Approximate values: calculated results with some random noise added.

Applied to As(0001)/ML ZrSe3, approximate r²SCAN+rVV10 gives the unrelaxed work of separation as 0.02 J/m².
Next is RhTa on top of Al2O3 (remark: a learned potential made the glass), where approximate r2SCAN puts the unrelaxed work of separation at 2.54 J/m².
Here the unrelaxed work of separation for largely disordered AgY on amorphous Al2O3 (remark: a learned potential made the glass) is given by approximate r2SCAN as about 3.80 J/m².
Density functional theory with approximate r2SCAN puts the unrelaxed work of separation for largely disordered Al3Ni on top of ZrO2, with 7 interfacial O atoms per nm² (remark: a learned potential made the glass) at about 3.63 J/m².
In the approximate r2SCAN description of crystalline Mo3Nb on top of HfO2, with 2 interfacial O atoms per nm² (remark: a learned potential made the glass), the unrelaxed work of separation is 3.10 J/m².
For a system consisting of NbY on top of ZrO2 (remark: a learned potential made the glass), the approximate r2SCAN unrelaxed work of separation is about 4.02 J/m².
We consider RuSn on top of Al2O3 (remark: a learned potential made the glass), for which the approximate r2SCAN unrelaxed work of separation is about 0.5 J/m².
With the approximate r²SCAN+rVV10 functional, the unrelaxed work of separation for Mo(100)/ML HfSe2 works out to about 1.79 J/m².
In the case of largely disordered V3Sr on amorphous Al2O3 with 7 O/nm² between them (remark: a learned potential made the glass), the unrelaxed work of separation from approximate r2SCAN is 2.05 J/m².
